Approximate values: calculated results with some random noise added.

The approximate r2SCAN value of the migration energy in the (0 0 1) plane for O migration by the vacancy mechanism in BN (P63/mmc, hexagonal, on N's site, paired with a vacancy of N, charge +2) (remark: The guest and the vacancy have formal charges of one sign, so they may repel, and be kept together only by the definition; At the highest saddle the closed shell isn't the lowest electronic state) is 5.9 eV.
The entry for amorphous Ho₀.₇Ta₀.₃O₁.₈/4H-SiC (remark: a learned potential made the glass; 4f levels left out) records the approximate r2SCAN with hybrid band edges valence-band offset ΔEv (barrier for holes) as about 2.6 eV.
The predicted binding energy of the complex (Ge(C)⁰ + N(C)⁰ -> (Ge(C)–N(C))⁰, isolated defects minus complex) for a substitutional nitrogen impurity complexed with a substitutional germanium impurity in C (carbon) (Fd3̄m), using approximate HSE06, is about 1.03 eV.
At the approximate r2SCAN level, the migration energy along [0 0 1] for interstitial beryllium (Beᵢ) diffusion in rutile stannic oxide (P4₂/mnm, charge state +2) is about 0.59 eV.
The predicted lowest calculated energy vs. the NN pair (charge -3, separation 4.54 Å) for Lu on Hf's site next to Mg on Hf's site in monoclinic HfO2 (P21/c), using approximate r2SCAN, is about 0.01 eV.
Estimated valence band discontinuity ΔEv (positive if higher in InAs) for the InAs/GaSb(001) heterojunction (approximate HSE06): -0.36 eV.
For the Si-on-Si₀.₇₅Ge₀.₂₅(001) heterojunction with Sn incorporated on an interfacial Ge or Si lattice site (0.41×10¹⁴ cm⁻²) (remark: the alloy is an ordered stand-in), the shift in band alignment of silicon with respect to Si₀.₇₅Ge₀.₂₅ at the approximate r2SCAN level of theory is about 0.03 eV.
When BiSe₂(100) on a CaMg₂Bi₂(0001) substrate is treated with approximate r2SCAN+rVV10 with HSE06 band edges, the conduction band discontinuity ΔEc (positive if higher in BiSe₂) is about -0.37 eV.
The entry for N on O's site next to a vacancy of O in cubic Sc2O3 (Ia-3) records the approximate r2SCAN metastable E(3+/2+) - E_VBM as about 0.24 eV.
Property: lowest calculated energy vs. the NN pair (charge +1, separation 4.54 Å); system: As on N's site next to Ge on Ga's site in wurtzite GaN (P63mc); approximate r2SCAN value: about 0.1 eV.
Using approximate HSE06, we find that the 3D migration energy barrier Em for interstitial ruthenium (Ruᵢ) diffusion in zinc blende boron nitride (F4̄3m, charge state +1, unpaired electrons: 1) is 1.7 eV.
The approximate r2SCAN result for the solute energy relative to the main interface site (Ge site, third atomic layer on the Ge side) of substitutional Te on the Ge site at the GaAs/Ge(001) interface (1.55×10¹⁴ cm⁻²) is 0.19 eV.
Density functional theory with approximate r2SCAN puts the 3D migration energy barrier Em for interstitial nitrogen (Nᵢ) diffusion in Pt (platinum) at 1.88 eV.
We consider hydrogen at an interstitial site complexed with a nitrogen vacancy defect in h-boron nitride, for which the approximate HSE06 binding energy of the complex (neutral defects, isolated defects minus complex) is 4.3 eV.
Within approximate HSE06, the highest saddle-point energy for solute jumps for migration of the Mg(Ga)–Vac(Ga) pair in GaAs (gallium(III) arsenide) (charge state -4) (remark: The guest and the vacancy have formal charges of one sign, so they may repel, and be kept together only by the definition; In r2SCAN a form with the empty site further from the guest, or the host further rearranged, lies up to 0.2 eV below the lowest compact form; The r2SCAN search in 216 sites also met a path whose top is at only about 1.8 eV) comes to about 1.72 eV.
